Output of a DFT surrogate

When BaB2O4 in R-3c is calculated with ML-hybrid DFT (HSE06), the high-frequency dielectric constant is 2.54.